Properties predicted by machine learning for possibly hypothetical materials (not first-principles results).

Task: estimate the ML-r²SCAN with HSE06's shift result for melt-quenched amorphous Te21.5Si5.5La4.8Hf2.4O65.9 (remark: a learned potential made the glass; this method failed a lab check).
Answer: estimated Tauc gap 3.80 eV

Q: What does ML-r²SCAN+rVV10 give for neptunium uranium antimonide (Np3USb4) (R-3m, No. 166)?
A: The ΔHf is -0.87 eV/atom.